Approximate values from a learned model for known or invented materials (not calculations).

1. Al2K3SbAs2 in #8: ML-r2SCAN+rVV10 mean electron effective mass 0.4 m_e
2. Cr3AlZn2S8 in #166: ML-r2SCAN and HSE06 static dielectric constant 10
3. amorphous Al–Si–O (19.8 at.% Al, 16.8 at.% Si and 63.4 at.% O): ML-r2SCAN+rVV10 (remark: a learned potential made the glass) density 2.7 g/cm³
4. Cr2GeTe5 in #2: ML-r2SCAN+U estimated band gap 0.0 eV
5. CrIn2SbO8 in #65: ML-r2SCAN+U and HSE06 static dielectric constant 31
6. C32H32N2O2 in Cm: ML-r2SCAN+rVV10 mean electron effective mass 6 m_e
7. BiYBr3Cl3 in #2, absolute temperature 300 K: ML-r2SCAN+rVV10 isotopically pure lattice thermal conductivity 0.5 W/(m K)
8. InAsSb (Sb content 12.5%)/AlGaSb (Al content 43.75%) heterojunction grown on AlAs0.125Sb0.875(110): ML-HSE06 + SOC (remark: this method failed a lab check) electron barrier from the first layer into the second 1.2 eV
9. Y2Zr2O7 in Fd-3m, Y on Zr's site: ML-r2SCAN with HSE06 band edges (remark: further charges may be stable) transition level above valence band (0/-1) 0.9 eV
10. In2PdY8 in #71: ML-r²SCAN plasma frequency 2.0 eV
11. amorphous Si–Ta–O–N (28.8 at.% Si, 6.8 at.% Ta, 44.5 at.% O and 20 at.% N): ML-HSE06 (remark: a learned potential made the glass) estimated gap with tail states 3.4 eV
12. Au2PtMg5 in #55: ML-r²SCAN plasma frequency 6.1 eV